# Neural-network predictions for materials that may not exist

We ran ML-DFT-r2SCAN on a dilute Ga solute in V [P63/mmc] and found that its heat of solution from its element is -1.0 eV. When an isolated Cr impurity in C [P63/mmc] is calculated with ML-r²SCAN+rVV10, the heat of solution from its element is 5.0 eV. When an isolated Mg impurity in face-centered cubic Pd is calculated with ML-DFT-r2SCAN, the heat of solution from its element is -2.2 eV. When an isolated Y impurity in Co [P4132] is calculated with ML-DFT-r2SCAN, the heat of solution from its element is 1.5 eV.